The following values are all machine-learning estimates of the named functional's results, rather than calculations or measurements. Some random noise has been added.

Here the binding energy (energy released when two neutral defects form a neutral pair) for Au at an interstitial site in the first coordination shell of N at a site normally held by S in bulk 2H-WS2 is given by ML-HSE06 as about 1.57 eV.
ML-HSE06 | a complex of a single Se atom replacing P and one Pt atom in place of a host Ga atom at nearest-neighbour separation in GaP (F-43m) | pairing energy (isolated neutral defects minus neutral pair, positive if bound) | about 0.20 eV
The complex binding energy (sum of the two neutral formation energies minus that of the neutral pair) that ML-HSE06 assigns to a single Cl interstitial and Cl at an interstitial site side by side in hafnon, HfSiO4 is about 2.5 eV.
Within the ML-HSE06 approximation, the pairwise binding energy for the 1NN complex of the Mo_i defect with substitutional Ga on the Be site in BeO (remark: all defects neutral) takes the value -0.3 eV.
Turning to the Be-on-W substitution as a nearest neighbour of the Ga_W substitutional defect in bulk 2H-WS2, the ML-HSE06 neutral-state binding energy amounts to 1.0 eV.
ML-HSE06 | the defect formed when the Se vacancy captures a single Cr interstitial in bulk 2H-WSe2 | pairing energy (isolated neutral defects minus neutral pair, positive if bound) | about 1.8 eV
In ML-HSE06, the binding energy associated with one Ru atom in an interstitial position next to one Li atom in an interstitial position in GeO2 (P3121) (remark: all defects neutral) is 0.88 eV.
Checked the ML-HSE06 defect-pair binding energy (all species neutral, positive for attraction) for the nearest-neighbour pair of interstitial Zr and a single Si atom replacing O in α-Al2O3 and got 5.7 eV.
We report the ML-HSE06 defect binding energy (pair and separate parts all uncharged, positive means bound) for an extra Fe atom on the monolayer and Mg at a site normally held by Mo on neighbouring sites in monolayer MoSe2 as 2.7 eV.
With ML-HSE06, the defect-defect binding energy for a complex of the Cu interstitial and the Mn_i defect at nearest-neighbour separation in ZnO (P63mc) (remark: all defects neutral) is about 0.72 eV.
Modelling a defect pair in HfZrO4 (Pc) with one F atom in an interstitial position next to one Pd atom in an interstitial position with ML-HSE06, one finds that the pair binding energy (neutral charge states, negative if unbound) is 4.06 eV.
The ML-HSE06 number for the defect-pair binding energy of one N atom in place of a host O atom immediately neighbouring a single C atom replacing Ga in Ga2O3 (C2/m) (remark: all defects neutral) is about 2.8 eV.
ML-HSE06 predicts the binding energy (cost of moving the two defects far apart, all species neutral) for MgO with one Ge atom in place of a host Mg atom sitting right next to an interstitial Hf atom to be 5.42 eV.
As for the nearest-neighbour pair of an interstitial Au atom and the N_As substitutional defect in AlAs, the pair stabilization energy (energy saved by combining two neutral defects into a neutral complex) with ML-HSE06 comes out at 0.86 eV.
Our ML-HSE06 estimate of the neutral binding energy (referenced to the two isolated neutral defects, positive if pairing is favoured) for Bi on the O sublattice adjacent to Si on the O sublattice in polar orthorhombic HfO2 is 0.98 eV.
The ML-HSE06 neutral binding energy (referenced to the two isolated neutral defects, positive if pairing is favoured) for the nearest-neighbour pair of substitutional La on the Al site and an extra Zn atom between lattice sites in Al2O3 (C2/m) is 0.72 eV.
ML-HSE06 predicts the pair dissociation energy (energy needed to split the neutral pair into isolated neutral defects) for the nearest-neighbour pair of an extra Au atom between lattice sites and a single Ca atom replacing Zn in crystalline InGaZnO4, with Ga and Zn ordered in rows to be about 0.2 eV.
